Estimates for ideal, clean interfaces

* TiAl(001) (P4/mmm)/BaGeF$_{6}$(11-20) (R-3m) interface: estimated r2SCAN+rVV10 (remark: this method failed a lab check: work of separation) work of separation 1 J/m²
* P-62m CaAgAs(10-10) on R-3m Cs2O(0001): estimated r2SCAN+rVV10 work of separation 0.5 J/m²
* NbN(10-11) (P-6m2)/BaPdS$_{2}$(110) (Cmcm) interface: estimated r2SCAN+rVV10 (remark: this method failed a lab check: work of separation) work of separation 2.4 J/m²
* Ca$_{3}$WO$_{6}$(001) (P2$_{1}$/c)/Tb$_{2}$O$_{2}$Te(101) (I4/mmm) interface: estimated r2SCAN+rVV10 work of separation 1.5 J/m²
* Sc$_{2}$O$_{2}$S(0001) (P6$_{3}$/mmc)/GaSb(110) (F-43m) interface: estimated r2SCAN+rVV10 work of separation 0.2 J/m²
* P6/mmm LaGa2(10-11) on Imm2 Cu2SnTe3(010): estimated r2SCAN+rVV10 work of separation 1.4 J/m²
* Na(110) coating on Sr-ended cubic perovskite-type SrMoO$_{3}$(001): estimated r2SCAN+rVV10 (remark: this method has passed no lab check, and failed one on pairs that react) work of separation 0.6 J/m²
* NbAs$_{2}$(20-1) (C2/m)/V(110) (Im-3m) interface: estimated r2SCAN+rVV10 work of separation 3.9 J/m²
* BaI$_{2}$(100) (Pnma)/TiS$_{3}$(101) (P2$_{1}$/m) interface: estimated r2SCAN+rVV10 work of separation 0.3 J/m²
* TiGe$_{2}$(001) (Fddd)/BaSnO$_{3}$(100) (Pm-3m) interface: estimated r2SCAN+rVV10 (remark: this method failed a lab check: work of separation) work of separation 1.8 J/m²
* Ag(111) (Fm-3m)/SrAu$_{2}$O$_{4}$(110) (I4$_{1}$/a) interface: estimated r2SCAN+rVV10 (remark: this method failed a lab check: work of separation) work of separation 1.6 J/m²
* R-3m CdCl2(0001) on C2/c BiVO4(110): estimated r2SCAN+rVV10 work of separation 0.3 J/m²
* W(100) (Pm-3n)/Ni$_{2}$B(110) (I4/mcm) interface: estimated r2SCAN+rVV10 work of separation 5.5 J/m²
* Nb(110) (Im-3m)/C(111) (Fd-3m) interface: estimated r2SCAN+rVV10 (remark: this method failed a lab check: work of separation) work of separation 5.9 J/m²
* Ir(111) (Fm-3m)/SrO(100) (Fm-3m) interface: estimated r2SCAN+rVV10 (remark: this method failed a lab check: work of separation) work of separation 1.1 J/m²
* Pnma NiSi(001) on Cmcm BaZnOS(110): estimated r2SCAN+rVV10 (remark: this method failed a lab check: work of separation) work of separation 1.9 J/m²